Estimates for ideal, clean interfaces

Crystal & Method & Remark & Work of separation W$_{sep}$ [J m⁻²] \\
\hline
I4/mmm TiH2(101) on P63/mmc Ta3AlC2(0001) & surrogate r2SCAN+rVV10 & - & 4.3 \\
film of TaN(11$\bar{2}$0) (P$\bar{6}$m2) on YCo$_{5}$(0001) & surrogate r2SCAN+rVV10 & - & 4 \\
film of YbPd(111) on Ta$_{3}$B$_{2}$(100) & surrogate r2SCAN+rVV10 & - & 3.4 \\
P63/mmc Ti3Al(20-21) on Im-3m Na(110) & surrogate r2SCAN+rVV10 & - & 1.2 \\
film of Hf$_{5}$Te$_{4}$(110) on Y$_{2}$C(10$\bar{1}$4) & surrogate r2SCAN+rVV10 & - & 2.1 \\
film of Ag$_{2}$SeO$_{4}$(011) on MgRh$_{2}$O$_{4}$(110) & surrogate r2SCAN+rVV10 & - & 1.7 \\
Pm-3m LaB6(111) on Im-3m Na(110) & surrogate r2SCAN+rVV10 & - & 0.9 \\
film of CsF(100) on ThS$_{2}$(001) & surrogate r2SCAN+rVV10 & - & 0.9 \\
film of Au(111) on NiWO$_{4}$(120) & surrogate r2SCAN+rVV10 & this method failed a lab check: work of separation & 0.7 \\
film of TaB$_{2}$(10$\bar{1}$1) on BeS(110) & surrogate r2SCAN+rVV10 & this method failed a lab check: work of separation & 0.7 \\
film of Fe$_{2}$B(101) on V$_{3}$Ge(111) & surrogate r2SCAN+rVV10 & - & 4.5 \\
film of Pd$_{3}$Sn(110) on Cr$_{3}$C(001) & surrogate r2SCAN+rVV10 & - & 4.2 \\
Ca(111) bonded to N-terminated δ-MoN-structured MoN(11$\bar{2}$0) & surrogate r2SCAN+rVV10 & this method has passed no lab check, and failed one on pairs that react & 2.6 \\
P63/mmc Er(0001) on Cmcm ZrGe2(001) & surrogate r2SCAN+rVV10 & - & 2.9 \\
P-3m1 Co2AlSi2(11-20) on Fm-3m LaTe(100) & surrogate r2SCAN+rVV10 & - & 1.7 \\
film of Ta$_{2}$Ni(110) on TlInTe$_{2}$(100) & surrogate r2SCAN+rVV10 & this method failed a lab check: work of separation & 2.1 \\